Properties predicted by machine learning for real and hypothetical materials (not simulated directly).

crystal; symmetry; case; theory; κ_lat [W/m·K]
Ge2YAlTe5; Cc; at 300 K; ML-r2SCAN; 0.92